ML estimates.

## Cd2BeS3 (P-4, tetragonal)
ML-r²SCAN results
Fröhlich polaron constant α of conduction electrons: 0.67

## Zn2BSbO6 (P21/c)
ML-r²SCAN results
Fröhlich polaron constant α of conduction electrons: 1.76

## Li4Al3Zr3O12Br (P-43n, cubic)
ML-r²SCAN results
Fröhlich polaron constant α of conduction electrons: 4.3

## Na2Ca3Tm4O12 (C2/m, monoclinic)
ML-r²SCAN results
Fröhlich polaron constant α of conduction electrons: 4.4

## Ho2SiO4S (Pbcm, orthorhombic)
ML-r²SCAN results
Fröhlich polaron constant α of conduction electrons: 2.76

## BAs3N (P1, triclinic)
ML-r²SCAN results
Fröhlich polaron constant α of conduction electrons: 0.137

## ordered Mg0.25Cd0.75Se (P-43m, cubic)
ML-r²SCAN+rVV10 and r²SCAN results
Fröhlich polaron constant α of conduction electrons: 0.51

## melilite-type Sr2MgGe2O7
ML-r²SCAN results
Fröhlich polaron constant α of conduction electrons: 2.60

## ThOS (P4/nmm, tetragonal)
ML-r²SCAN results
Fröhlich polaron constant α of conduction electrons: 1.34

## Ba2CaSb2 (Cmc21, orthorhombic)
ML-r²SCAN+rVV10 and r²SCAN results
Fröhlich polaron constant α of conduction electrons: 1.29

## Sc(NH3)F3 (Cm, monoclinic)
ML-r²SCAN+rVV10 and r²SCAN results
Fröhlich polaron constant α of conduction electrons: 8.9

## HgAl2Se4 (I-4)
ML-r²SCAN+rVV10 and r²SCAN results
Fröhlich polaron constant α of conduction electrons: 0.69

## Y4Te3S4 (P1, triclinic)
ML-r²SCAN+rVV10 and r²SCAN results
Fröhlich polaron constant α of conduction electrons: 1.14

## Sr2ZnMoN4 (Pmmn, orthorhombic)
ML-r²SCAN results
Fröhlich polaron constant α of conduction electrons: 1.90

## ZnGeS2 (P3m1, trigonal)
ML-r²SCAN results
Fröhlich polaron constant α of conduction electrons: 0.97

## Ra2OTe (P31c, trigonal)
ML-r²SCAN+rVV10 and r²SCAN results
Fröhlich polaron constant α of conduction electrons: 1.62